Estimates, from a fitted model

For each compound: ML-estimated Debye temperature [kelvins]; ML-estimated total thermal conductivity [W/(m K)]
Pt2Hg3SnSm, 179, 15.5
Sn$_{2}$FeAs$_{2}$, 268, 2.84
ordered Cs$_{0.5}$Li$_{0.5}$N (P4$_{2}$/mmc), 204, 2.02
Co$_{2}$BaSb$_{2}$, 247, 10.8
CdBa$_{3}$Te$_{2}$O$_{9}$, 329, 1.68
BeRh$_{5}$Sc$_{2}$B$_{2}$, 445, 29.6
CoYbAs, 258, 4.25
Fe$_{3}$Dy$_{2}$Ge$_{5}$, 324, 3.30
Sb3RuO7, 346, 3.06
Pt$_{2}$IrCo, 301, 55
Zr3AlCN, 537, 15.9
Te2InI (Pmma), 136, 0.70
VCs$_{2}$H$_{5}$O$_{6}$, 218, 0.80
FeCaH$_{4}$Se$_{2}$F$_{5}$, 297, 1.43
IrCaGe$_{3}$, 250, 16.8
Ta$_{2}$V$_{3.4}$Si$_{0.6}$ (P6$_{3}$/mmc), 372, 10.7
LaFePO$_{0.93}$F$_{0.07}$, 361, 3.57
Rb$_{4}$Si$_{2}$Al$_{3}$P$_{3}$As$_{4}$, 221, 1.56
MnAlNd$_{4}$, 192, 0.93
Be$_{13}$Ca, 1061, 55
Co$_{0.95}$Sc$_{0.05}$, 449, 43.1
CaCo$_{1.86}$Sb$_{1.92}$Bi$_{0.08}$ (I4/mmm), 247, 13.1
Os$_{6}$Ni$_{4}$Nd$_{3}$MnLa, 212, 4.45
Al$_{2}$BS, 573, 23.4
YPPt (F$\bar{4}$3m), 285, 12.0
NbZrEr, 208, 13.7
Au$_{0.14}$Pd$_{0.86}$Te$_{2}$, 207, 14.2
RhTiB, 513, 17.5
In$_{4}$Ca$_{5}$Sb$_{5}$, 209, 1.38
AlAs$_{3}$CaF$_{23}$Na$_{3}$, 267, 1.76
PdLi$_{2}$Se$_{2}$O$_{8}$ (P$\bar{1}$), 288, 3.32
AgPb$_{0.4}$Sr$_{0.6}$Se$_{2}$, 169, 0.463